CrRu$_2$ (Cm), Ru–Cr antisite pair, charge: 0 / ML-r2SCAN meta-GGA / ΔE for site exchange of a nearby atom pair: -0.10 eV
SbBrF$_2$ (P2$_1$/c), selenium substituting for fluorine (SeF) / ML-r2SCAN with HSE06 band edges (remark: further charges may be stable) / ε(−/0) − E$_v$: 1.73 eV
Nb$_2$BSb (P6$_3$/mmc) / ML-r2SCAN meta-GGA / room-temperature resistivity: 23.8 μΩ-cm
Al(111) [Fm$\bar{3}$m]/SiO$_2$(10$\bar{1}$0) [P3$_2$21] interface / ML-r2SCAN+rVV10 with HSE06 band edges (remark: this method failed a lab check) / Schottky barrier Φ$_n$: 3.09 eV
glassy In$_{0.71}$Hf$_{0.17}$Al$_{0.12}$O$_{1.59}$ / ML-r2SCAN+rVV10 (remark: a learned potential made the glass) / formation energy per atom (E$_{form}$): -2.32 eV per atom
Pd$_2$Ge(10$\bar{1}$0) [P$\bar{6}$2m] grown on B(01$\bar{1}$2) [R$\bar{3}$m], lattice match 2 / ML-r2SCAN+rVV10 (remark: this method failed a lab check) / W$_{sep}$: 3.21 J/m^2
(100) Zn$_2$BeS$_3$ surface (Imm2), from the bulk band edges / ML-HSE06 hybrid DFT / ionization potential: 6.70 eV
interface between ReSi and InGaP$_2$(001) / ML-r2SCAN meta-GGA / interface energy: 1.37 J/m^2